Surrogate-model predictions

2H-MoS2 (P63/mmc), nitrogen on the sulfur site paired with a V_Mo vacancy | ML-HSE06 | binding energy of the -2 complex -0.14 eV
crystalline InGaZnO4, with Ga and Zn ordered in rows, extra Mn atom between lattice sites with substitutional Re on the Zn site as its nearest neighbour | ML-HSE06 | pair binding energy (Re_Zn(+2) + Mn_i(+1) → Re_Zn–Mn_i(+3)) -0.29 eV
zinc-blende AlAs (F-43m), 1NN complex of the V_As defect with a single Ni interstitial | surrogate HSE06 | binding energy (attraction positive) for v_As(0) + Ni_i(0) → v_As–Ni_i(0) 1.19 eV
wurtzite GaN, nearest-neighbour pair of the Ga vacancy and one As atom in place of a host Ga atom | estimated HSE06 | binding energy (attraction positive) for As_Ga(+2) + v_Ga(-1) → As_Ga–v_Ga(+1) 1.76 eV